Machine-learning estimates for known or invented materials

Task: estimate the ML-DFT-r2SCAN result for a-Al<sub>24.5</sub>La<sub>12.2</sub>Si<sub>2.8</sub>O<sub>60.6</sub> (remark: a learned potential made the glass).
Answer: ε<sub>s</sub> 13.2

Q: What does ML-r²SCAN+D3 give for amorphous Ge16Sb18S45Te21 (remark: a learned potential made the glass)?
A: The predicted energy gap excluding band tails is 1.61 eV.

Q: What does ML-DFT-r2SCAN give for monoclinic Na<sub>2</sub>SrCeO<sub>4</sub> [P2/m]?
A: The shear modulus is 39.7 GPa.

Q: What does ML-DFT-r2SCAN give for a single tin impurity atom in copper (Cu)?
A: The dissolution energy from the elemental solute is 0.53 eV.

Q: What does ML-r²SCAN+rVV10 give for Ta(110) bonded to B-terminated ZrB<sub>2</sub>(0001) (remark: this method failed a lab check)?
A: The work of separation is 6.59 J m-2.

Task: estimate the ML-r²SCAN+rVV10 result for Ag2S2SeTe [Cmc21].
Answer: shear modulus 8.1 GPa

Task: estimate the ML model of a dielectric-dependent hybrid + SOC result for the AgNbO<sub>3</sub>/KTaO<sub>3</sub> interface, coherently strained to (001)-oriented La<sub>0.5</sub>Y<sub>0.5</sub>ScO<sub>3</sub> (remark: this method failed a lab check).
Answer: valence band offset (AgNbO<sub>3</sub> relative to KTaO<sub>3</sub>) 0.82 eV

Task: estimate the ML-r²SCAN+rVV10 result for the ZnMgGeN2O(02-3) surface [P-1, triclinic].
Answer: E<sub>surf</sub> 1.63 J m-2

Q: What does ML-r²SCAN+rVV10 give for monoclinic La<sub>6</sub>SnP<sub>2</sub>Se<sub>3</sub> [C2/m]?
A: The ħω_p is 3.14 eV.

Q: What does ML-r²SCAN+rVV10 with HSE06 band edges give for Fe(110) bonded to LiTaO<sub>3</sub>(11−20)?
A: The n-SBH is 1.28 eV.

Task: estimate the ML-DD-RSH-CAM result for Hf3Ta2Rh2O14 [C2/m].
Answer: predicted VBM–CBM gap 4.00 eV

Task: estimate the ML-r²SCAN+rVV10 result for amorphous Si78La14Fe8 oxide (remark: a learned potential made the glass).
Answer: mass per unit volume 3.05 g/cm3